{"compound": "dicalcium germanate", "space_group": "P4_322", "system": "paired Ge-on-Ca and Ca-on-Ge antisites, charge: 0", "method": "ML-r2SCAN", "ΔE for site exchange of a nearby atom pair [eV]": 3.57}
{"compound": "Mg4Ir2In5", "space_group": "P2/m", "system": "paired Mg-on-Ir and Ir-on-Mg antisites, charge: 0", "method": "ML-r2SCAN", "ΔE for site exchange of a nearby atom pair [eV]": 1.34}
{"compound": "RhIn2", "space_group": "Cmcm", "system": "paired In-on-Rh and Rh-on-In antisites, charge: 0", "method": "ML-r2SCAN", "ΔE for site exchange of a nearby atom pair [eV]": 2.01}
{"compound": "dimagnesium silicide", "space_group": "P4/nmm", "system": "paired Si-on-Mg and Mg-on-Si antisites, charge: 0", "method": "ML-r2SCAN", "ΔE for site exchange of a nearby atom pair [eV]": 2.55}
{"compound": "YLiZn", "space_group": "P-62m", "system": "paired Li-on-Zn and Zn-on-Li antisites, charge: 0", "method": "ML-r2SCAN", "ΔE for site exchange of a nearby atom pair [eV]": 0.40}
{"compound": "Cs2Na12Mg3Cl4F18", "space_group": "R-3c", "system": "paired Mg-on-Na and Na-on-Mg antisites, charge: 0", "method": "ML-r2SCAN+rVV10", "ΔE for site exchange of a nearby atom pair [eV]": 0.18}
{"compound": "Sr2In5Ga5Cu2Pt2", "space_group": "P4/nmm", "system": "Pt and In on each other's sites, charge: 0", "method": "ML-r2SCAN", "ΔE for site exchange of a nearby atom pair [eV]": 0.81}
{"compound": "Sn2MoAs6Pd3", "space_group": "Pm-3m", "system": "paired As-on-Pd and Pd-on-As antisites, charge: 0", "method": "ML-r2SCAN", "ΔE for site exchange of a nearby atom pair [eV]": 1.24}
{"compound": "Zr5CoGe3", "space_group": "P6_3/mcm", "system": "paired Co-on-Ge and Ge-on-Co antisites, charge: 0", "method": "ML-r2SCAN", "ΔE for site exchange of a nearby atom pair [eV]": 1.34}
{"compound": "BaGeO2S", "space_group": "Cmcm", "system": "paired Ge-on-Ba and Ba-on-Ge antisites, charge: 0", "method": "ML-r2SCAN", "ΔE for site exchange of a nearby atom pair [eV]": 4.96}
{"compound": "YRuSb2", "space_group": "P4/nmm", "system": "paired Ru-on-Sb and Sb-on-Ru antisites, charge: 0", "method": "ML-r2SCAN", "ΔE for site exchange of a nearby atom pair [eV]": 3.16}
{"compound": "ordered Ga0.5Al0.5N", "space_group": "Pna2_1", "system": "paired Al-on-Ga and Ga-on-Al antisites, charge: 0", "method": "ML-r2SCAN", "ΔE for site exchange of a nearby atom pair [eV]": 0.10}
{"compound": "Ru2MnMg", "space_group": "Fm-3m", "system": "Mg and Mn on each other's sites, charge: 0", "method": "ML-r2SCAN", "ΔE for site exchange of a nearby atom pair [eV]": 0.30}
{"compound": "BaMg2(SbO4)2", "space_group": "R-3", "system": "paired Sb-on-Mg and Mg-on-Sb antisites, charge: 0", "method": "ML-r2SCAN+U", "ΔE for site exchange of a nearby atom pair [eV]": 2.85}
{"compound": "La4N2O11", "space_group": "P-1", "system": "paired La-on-N and N-on-La antisites, charge: 0", "method": "ML-r2SCAN", "ΔE for site exchange of a nearby atom pair [eV]": 4.85}
{"compound": "TiVN2", "space_group": "P4/mmm", "system": "paired Ti-on-V and V-on-Ti antisites, charge: 0", "method": "ML-r2SCAN", "ΔE for site exchange of a nearby atom pair [eV]": 0.17}
{"compound": "Ni2IrRh", "space_group": "Pma2", "system": "paired Rh-on-Ir and Ir-on-Rh antisites, charge: 0", "method": "ML-r2SCAN", "ΔE for site exchange of a nearby atom pair [eV]": -0.27}
{"compound": "Zr4Ru7P6", "space_group": "Im-3m", "system": "paired Ru-on-Zr and Zr-on-Ru antisites, charge: 0", "method": "ML-r2SCAN", "ΔE for site exchange of a nearby atom pair [eV]": 3.28}
{"compound": "Sr3Mg6Al2Ga4P12", "space_group": "P-1", "system": "Al and Sr on each other's sites, charge: 0", "method": "ML-r2SCAN+rVV10", "ΔE for site exchange of a nearby atom pair [eV]": 2.61}
{"compound": "Pt5Al5Sn", "space_group": "P-6m2", "system": "paired Al-on-Sn and Sn-on-Al antisites, charge: 0", "method": "ML-r2SCAN", "ΔE for site exchange of a nearby atom pair [eV]": 0.38}
{"compound": "Co7BN8", "space_group": "C2", "system": "paired Co-on-B and B-on-Co antisites, charge: 0", "method": "ML-r2SCAN", "ΔE for site exchange of a nearby atom pair [eV]": 0.44}
{"compound": "Cu3Ga4PS6", "space_group": "R3", "system": "paired P-on-Ga and Ga-on-P antisites, charge: 0", "method": "ML-r2SCAN", "ΔE for site exchange of a nearby atom pair [eV]": 2.63}
{"compound": "ZnSi2S5", "space_group": "C2", "system": "paired S-on-Si and Si-on-S antisites, charge: 0", "method": "ML-r2SCAN", "ΔE for site exchange of a nearby atom pair [eV]": 5.70}
{"compound": "LiZrSn3BO10", "space_group": "P-1", "system": "paired Zr-on-Sn and Sn-on-Zr antisites, charge: 0", "method": "ML-r2SCAN", "ΔE for site exchange of a nearby atom pair [eV]": -0.10}
{"compound": "PbSn3Te4", "space_group": "Pm-3m", "system": "Pb and Sn on each other's sites, charge: 0", "method": "ML-r2SCAN+rVV10", "ΔE for site exchange of a nearby atom pair [eV]": -0.04}
{"compound": "SmIr4B4", "space_group": "P4_2/n", "system": "paired B-on-Ir and Ir-on-B antisites, charge: 0", "method": "ML-r2SCAN", "ΔE for site exchange of a nearby atom pair [eV]": 3.51}
{"compound": "LaCu3Si2", "space_group": "Pmmn", "system": "paired Cu-on-Si and Si-on-Cu antisites, charge: 0", "method": "ML-r2SCAN", "ΔE for site exchange of a nearby atom pair [eV]": 0.72}
{"compound": "HfMoO4", "space_group": "P2_1/c", "system": "paired Hf-on-Mo and Mo-on-Hf antisites, charge: 0", "method": "ML-r2SCAN", "ΔE for site exchange of a nearby atom pair [eV]": 0.13}
{"compound": "Ag2CdGeS4", "space_group": "Pmn2_1", "system": "paired Ag-on-Cd and Cd-on-Ag antisites, charge: 0", "method": "ML-r2SCAN", "ΔE for site exchange of a nearby atom pair [eV]": 0.21}
{"compound": "SrTe3", "space_group": "C2/m", "system": "paired Sr-on-Te and Te-on-Sr antisites, charge: 0", "method": "ML-r2SCAN+rVV10", "ΔE for site exchange of a nearby atom pair [eV]": 1.64}
{"compound": "GaSn3Te4", "space_group": "Cmmm", "system": "paired Ga-on-Sn and Sn-on-Ga antisites, charge: 0", "method": "ML-r2SCAN+rVV10", "ΔE for site exchange of a nearby atom pair [eV]": 0.04}
{"compound": "BaNbF7", "space_group": "P21/m", "system": "Nb and Ba on each other's sites, charge: 0", "method": "ML-r2SCAN", "ΔE for site exchange of a nearby atom pair [eV]": 5.69}